Task: estimate the ML-RPBE result for the (221) face of cubic ZrCuAuIn (F-43m).
Answer: C adsorption energy (RPBE) 2.2 eV

Task: estimate the ML-r²SCAN result for the (110) face of tetragonal CsIr2B2 (I4/mmm).
Answer: energy of adsorption of H2O (r²SCAN meta-GGA) -0.9 eV

Task: estimate the ML-r²SCAN result for the (100) face of monoclinic La2BiNiO6 (P2_1/c).
Answer: energy of adsorption of HCOO (r²SCAN meta-GGA) -1.5 eV

Q: What does ML-r²SCAN give for the (001) face of orthorhombic plutonium triiodide (Pmmn)?
A: The energy of adsorption of CH3 (r²SCAN meta-GGA) is 1.4 eV.